bismuth pyrostannate (Bi₂Sn₂O₇) (Fd3̄m, cubic)
functional: ML-r2SCAN and HSE06
band strength A of the most intense IR absorption: 4412 km/mol

DyCo₄Sc (F4̄3m, cubic)
functional: ML-r²SCAN
remark: 4f moments left out
magnitude of the spin polarization at the Fermi level: 66.8 %

V₂YZn₄O₈ (Cmmm, orthorhombic)
functional: ML-r²SCAN
lowest unscreened intraband plasma energy over electric-field directions: 0.29 eV

Rb2CdWC2O9 (Pbcn)
functional: ML-r²SCAN
single-crystal elastic constant C11: 67 GPa

Y₄Au₉Ga₁₃ (P6̄m2, hexagonal)
functional: ML-r²SCAN
electronic density of states at the Fermi level N(E_F): 0.342 per eV per atom

TlAuBr₆ (P1̄, triclinic)
functional: ML-r2SCAN+rVV10
valence-band density-of-states effective mass: 4.2 mₑ

CaLaON (R3m, rhombohedral)
functional: ML-r²SCAN
hole eff. mass (ab plane): 3.7 mₑ

SrAg6Ga2 (C2/m)
functional: ML-r²SCAN
DOS at E_F: 0.332 per eV per atom